Machine-learning estimates, not calculations

Q: What does ML-predicted HSE06 give for a complex of Al at a site normally held by Cd and a single Be interstitial at nearest-neighbour separation in zinc-blende CdTe?
A: The binding energy associated with Al_Cd(+1) + Be_i(+2) → Al_Cd–Be_i(+3) is -0.61 eV.

Q: What does ML-predicted HSE06 give for a vacant Zr site paired with Zn at a site normally held by Zr at nearest-neighbour distance in m-ZrO2?
A: The stabilization energy of the pair in Zn_Zr(-2) + v_Zr(-2) → Zn_Zr–v_Zr(-4) is 0.12 eV.

Q: What does ML-estimated HSE06 give for the nearest-neighbour pair of the Ta-on-B substitution and the P-on-B substitution in zinc-blende BAs?
A: The binding energy with pair and constituents neutral is 0.45 eV.

Q: What does ML-HSE06 give for one W atom in place of a host Ga atom adjacent to Ag occupying one Ga site in zinc-blende GaP?
A: The charge-conserving binding energy for Ag_Ga(-2) + W_Ga(0) → Ag_Ga–W_Ga(-2) is 0.2 eV.